Estimates, from a fitted model

Columns: ML-estimated v_L [km/s]; ML-estimated incompressibility [GPa]; ML-estimated point of fusion [K]; ML-estimated formation enthalpy [eV/atom]
Y3Pr5O12 (space group Ia-3d) is 5.9 136 2367 -3.80
Mg2Ge0.0078Si0.3822Sn0.6Bi0.01 is 5.7 46.7 1155 -0.26
In0.12Ga1.88AlSb3 is 4.3 57 969 -0.23
YbSmP2O8 is 6.3 134 1886 -3.30
MgSi6Pt4 is 5.0 177 1469 -0.59
AgS2B is 4.9 79 1023 -0.36
AsCdS is 3.7 46.1 1160 -0.42
Al0.954Si0.8784Ge0.2196Mo0.948 is 7.2 167 1814 -0.40
Yb2Ga3FeNi4Sn6 is 4.2 101 1124 -0.42
FI is 2.2 11.7 352 -0.87
LaNi2Sb2 is 4.3 90 1642 -0.74
Cd2SiH2O5 is 4.9 76 1189 -1.82
Mg3SiIr is 5.5 94 1431 -0.47
NbNiP is 6.7 213 1854 -0.88